Machine-learning estimates, not calculations

Compound; Functional; Remark; Ideal work of separation [J m⁻²]
film of Ba5Ta4O15(0001) on ilmenite-type CaSnO3(0001); surrogate r2SCAN+rVV10; -; 1.91
film of YRh2(100) on WB2(0001); surrogate r2SCAN+rVV10; -; 4.5
film of Sc5Si3(10-10) on LaZn5(10-10); surrogate r2SCAN+rVV10; -; 2.6
Zn(0001)/Ti-terminated Ti2SC(0001) interface; surrogate r2SCAN+rVV10; this method has passed no lab check, and failed one on pairs that react; 3.33